According to an ML model of the study of adsorption in HSE06+D4 (starting from r2SCAN's structures), the (0001) surface of Li2MnSeO6 (P6322) has an E_ads of CO (HSE06+D4) of -0.48 eV.